Estimated by a model fitted to DFT

Compound	Symmetry	Case	Functional	Result
α-quartz SiO$_{2}$	P3$_{2}$21, #154	($\mathrm{P_{O}}$–$\mathrm{Y_{Si}}$) defect complex	ML-predicted hybrid DFT (HSE06)	E$_{b}$ ($\mathrm{P_{O}}^{2+}$ + $\mathrm{Y_{Si}}^{+}$ -> ($\mathrm{P_{O}}$–$\mathrm{Y_{Si}}$)$^{3+}$, energy cost of separating the pair) 5.59 eV
AlN	-	($\mathrm{Fe_{Al}}$–$\mathrm{S_{N}}$) defect complex	estimated hybrid DFT (HSE06)	E$_{b}$ ($\mathrm{Fe_{Al}}^{-}$ + $\mathrm{S_{N}}^{0}$ -> ($\mathrm{Fe_{Al}}$–$\mathrm{S_{N}}$)$^{-}$, energy cost of separating the pair) 0.93 eV
m-HfO$_{2}$	-	($\mathrm{F_{O}}$–$\mathrm{I_{O}}$) defect complex	ML-hybrid DFT (HSE06)	E$_{b}$ (neutral defects, energy cost of separating the pair) 1.46 eV
zinc-blende InP	F-43m	B on In's site next to B on In's site	ML-predicted hybrid DFT (HSE06)	E$_{b}$ (n-type limit, E$_{F}$ = E$_{c}$, energy cost of separating the pair) -0.24 eV
ZrHfO$_{4}$	Pc, #7	($\mathrm{Li_{Hf}}$–$\mathrm{Ti_{Hf}}$) defect complex, an ordered alloy	ML-estimated hybrid DFT (HSE06)	E$_{b}$ (neutral defects, energy cost of separating the pair) 0.36 eV
α-SnO	P4/nmm, #129	($\mathrm{Si_{Sn}}$–$\mathrm{Y_{Sn}}$) defect complex	estimated hybrid DFT (HSE06)	E$_{b}$ (n-type limit, E$_{F}$ = E$_{c}$, energy cost of separating the pair) 0.18 eV
GaP	-	($\mathrm{Mg_{Ga}}$–$\mathrm{O_{P}}$) defect complex	surrogate hybrid DFT (HSE06)	E$_{b}$ ($\mathrm{Mg_{Ga}}^{-}$ + $\mathrm{O_{P}}^{0}$ -> ($\mathrm{Mg_{Ga}}$–$\mathrm{O_{P}}$)$^{-}$, energy cost of separating the pair) 0.93 eV
ceria (CeO$_{2}$)	-	($\mathrm{Cd_{Ce}}$–$\mathrm{La_{Ce}}$) defect complex	ML-estimated hybrid DFT (HSE06)	E$_{b}$ ($\mathrm{Cd_{Ce}}^{2-}$ + $\mathrm{La_{Ce}}^{-}$ -> ($\mathrm{Cd_{Ce}}$–$\mathrm{La_{Ce}}$)$^{3-}$, energy cost of separating the pair) 0.04 eV